These calculated values have been blurred a little, so none is exact

4H-SiC, pair made of vanadium incorporated on the Si sublattice and Al incorporated on the Si sublattice by approximate HSE06 hybrid DFT → (-1/-2) defect level above the top of the valence band 2.07 eV
ferroelectric orthorhombic HfO2, La_Hf-La_Hf pair by approximate HSE06 (remark: the host may rearrange around La_Hf–La_Hf(+1)) → location of ε(+1/0) above the valence band edge 0.68 eV
Hf0.5Zr0.5O2 in hafnia's polar orthorhombic form, with Hf and Zr in alternate (001) planes, nearest-neighbor pair of a C_O substitution and C replacing an O atom by approximate HSE06 (remark: the host may rearrange around C_O–C_O(+8); C_O–C_O(+8) may not be converged; the host may rearrange around C_O–C_O(+6); C_O–C_O(+6) may not be converged; a level of C_O–C_O may be missing) → transition level above valence band (+8/+6) 1.53 eV
wurtzite GaN in P63mc, Ca_Ga-Ca_Ga pair by approximate HSE06 (remark: the host may rearrange around Ca_Ga–Ca_Ga(+1)) → transition level above valence band (+1/-1) 0.41 eV
InGaZnO4 in P2/m, Li on Zn's site next to a vacancy of O, an ordered alloy by approximate HSE06 → transition level above valence band (+1/-1) 2.27 eV
m-ZrO2, Ca on Zr's site next to Y on Zr's site by approximate HSE06 (remark: the host may rearrange around Ca_Zr–Y_Zr(0); the host may rearrange around Ca_Zr–Y_Zr(-1)) → position of the 0/-1 level above the VBM 0.54 eV